# Learned estimates of DFT results (not simulated directly)

Task: estimate the ML-r2SCAN+rVV10 and r2SCAN result for trigonal AgBrCl2 in No. 159.
Answer: strongest infrared line 196 cm-1

Task: estimate the ML-r2SCAN+rVV10 result for monoclinic NaSn2O3(OH)3 in No. 8.
Answer: distance to the next conduction band 3.13 eV

Q: What does ML-DFT (r2SCAN) give for orthorhombic ordered Cs0.4Na0.6BiPt in No. 65?
A: The elastic constant (C13) is 25 GPa.

Task: estimate the ML-DFT (r2SCAN) result for tetragonal Sc5WZn4 in No. 123.
Answer: reflectance (450 nm) 46.1 %

Task: estimate the ML-DFT (r2SCAN) result for Al4GeC4 in Pnnm.
Answer: predicted least direct gap 1.59 eV

Task: estimate the ML-DFT (r2SCAN) result for monoclinic Li4CaSc3Al2 in No. 12.
Answer: sunlight absorbed by an opaque piece 42.3 %

Task: estimate the ML-DFT (r2SCAN) result for Cs2N2F in C2/m.
Answer: net moment 0.041 μB per atom

Task: estimate the ML-DFT (r2SCAN) result for trigonal TlNiV2S4 in No. 164.
Answer: mean sound speed 2.93 km/s